Estimated by a model fitted to DFT

{"compound": "orthorhombic hafnia", "space_group": "Pca21", "system": "complex formed by a fluorine interstitial and a strontium atom occupying a hafnium lattice site", "method": "ML-predicted HSE", "binding energy (positive if they attract) (Sr_Hf(0) + F_i(0) → Sr_Hf–F_i(0)) [eV]": 1.5}